Compound; Theory; Valence offset (film less substrate) [eV]
GaSe(0001) [P63/mmc]/AlGaAs2(100) [zincblende (110)]; ML-r2SCAN+rVV10 with HSE06 band edges; -0.1